Machine-learning estimates, not calculations

formula, case, theory, remark, result
3C-SiC, substitutional Sc on the C site directly beside Ba at a site normally held by Si, ML-predicted HSE06, shallow levels aren't counted, 0/-1 charge-state transition energy above the VBM 1.72 eV
alpha-Al₂O₃, pair made of a vanadium interstitial and a Cu interstitial, surrogate hybrid DFT (HSE06), shallow levels aren't counted, (2+/+) defect level above the top of the valence band 5.68 eV